Estimated by a model fitted to DFT

ML-estimated hybrid DFT (HSE06) predicts that a missing hafnium atom paired with a tungsten-for-hafnium substitution (v_Hf–W_Hf) in monoclinic HZO (Pc) (ordered mixed crystal) (remark: shallow levels aren't counted) has a (4−/5−) thermodynamic transition level above the valence band edge of 5.26 eV.
ML-predicted hybrid DFT (HSE06) predicts that Te on O's site next to interstitial H in alpha-Al2O3 (R-3c) (remark: shallow levels aren't counted) has a (5+/3+) thermodynamic transition level above the valence band edge of 0.23 eV.
ML-predicted hybrid DFT (HSE06) gives the sodium interstitial paired with the hydrogen interstitial (Naᵢ–Hᵢ) in silicon-I a pair binding energy (neutral defects, positive means attraction) of 1.5 eV.
ML-DFT (r2SCAN) predicts that La migration by the interstitial mechanism in LiTaO3 (R3c) (rhombohedral, charge +3) has a migration barrier of 2.48 eV.
ML-estimated DFT (r2SCAN) gives Mo migration by the interstitial mechanism in LaAlO3 (R-3c) (rhombohedral, charge +6) a migration barrier of 3.29 eV.
surrogate hybrid DFT (HSE06) predicts that the iron interstitial paired with an aluminum-for-silicon substitution (Feᵢ–Al_Si) in α-quartz silica (P3₂21) has a pair binding energy ((Al_Si–Feᵢ)′ formed from Al_Si′ + Feᵢ×, positive means attraction) of 0.21 eV.
surrogate hybrid DFT (HSE06) gives a titanium-for-yttrium substitution paired with a germanium-for-yttrium substitution (Ti_Y–Ge_Y) in C-type yttrium oxide a pair binding energy ((Ge_Y–Ti_Y)••• formed from Ge_Y• + Ti_Y••, positive means attraction) of 0.21 eV.
surrogate hybrid DFT (HSE06) predicts that Hf on Sn's site next to Te on O's site in rutile SnO2 (P42/mnm) (remark: shallow levels aren't counted) has a (6+/4+) thermodynamic transition level above the valence band edge of 0.45 eV.
ML-estimated hybrid DFT (HSE06) predicts that a gallium-for-nitrogen substitution paired with a gallium-for-aluminum substitution (Ga_N–Ga_Al) in wurtzite aluminum nitride (P6₃mc) has a pair binding energy (Fermi energy at mid-gap, positive means attraction) of 0.32 eV.
ML-estimated hybrid DFT (HSE06) gives a zinc-for-copper substitution paired with a lutetium-for-copper substitution (Zn_Cu–Lu_Cu) in cuprite cuprous oxide a pair binding energy ((Lu_Cu–Zn_Cu)•• formed from Lu_Cu• + Zn_Cu•, positive means attraction) of -0.07 eV.
surrogate DFT (r2SCAN) gives v_Ca-mediated Nb_Ca diffusion in cubic calcium fluoride (Fm3̄m) (fluorite-type, 1+ charge state) a migration barrier of 2.97 eV.
ML-hybrid DFT (HSE06) predicts that a rhenium-for-gallium substitution paired with a manganese-for-gallium substitution (Re_Ga–Mn_Ga) in α-gallium nitride (remark: shallow levels aren't counted) has a (0/−) thermodynamic transition level above the valence band edge of 3.01 eV.
ML-predicted hybrid DFT (HSE06) gives a scandium-for-hafnium substitution paired with a beryllium-for-hafnium substitution (Sc_Hf–Be_Hf) in m-hafnium oxide a pair binding energy (Fermi level at the host's own trapped hole's level, positive means attraction) of 0.72 eV.
estimated hybrid DFT (HSE06) predicts that Cu on Si's site next to interstitial C in HfSiO4 (I41/amd) has a pair binding energy (neutral defects, positive means attraction) of 6.59 eV.
ML-hybrid DFT (HSE06) gives migration of the molybdenum interstitial in monoclinic zirconia (P2₁/c) (monoclinic, 4+ charge state) a migration barrier of 2.29 eV.
estimated hybrid DFT (HSE06) predicts that a scandium-for-silicon substitution paired with an aluminum-for-carbon substitution (Sc_Si–Al_C) in 4H-silicon carbide (remark: shallow levels aren't counted) has a (−/2−) thermodynamic transition level above the valence band edge of 2.52 eV.